Estimates for ideal, clean interfaces

[ML-predicted r2SCAN+rVV10] In4Sn3O12 (001)/trigonal La2O3 (01-11): W_sep = 1.44 J/m²
[ML-predicted r2SCAN+rVV10] HfB2 (10-11)/BiPO4 (10-10) (remark: this method failed a lab check: work of separation): W_sep = 1.59 J/m²